## Al₄AsP₃ in Amm2
ML-r²SCAN+rVV10 and r²SCAN results
infrared intensity sum: 3698 km/mol

## ordered Hf₀.₂₅Zr₀.₇₅Li in R3
ML-r2SCAN results
interband ε_2 at 1 eV: 41

## Ta₂Fe₄Ag₁₅Pd₃Rh₁₂ in R3̄
ML-r2SCAN results
real part of the dielectric function at 633 nm: -6

## HfZrV₇Ga₂Rh₅ in P6̄m2
ML-r2SCAN results
C44: 68 GPa